Machine-learning estimates for possibly hypothetical materials (not simulated directly):

With ML-DFT-r2SCAN, we obtain for Ni9FeMo2 [P4/mmm] a volume-specific absorption cross-section σ_abs/V of a small sphere in H₂O (700–1350 nm) of 2.74 μm²/μm³.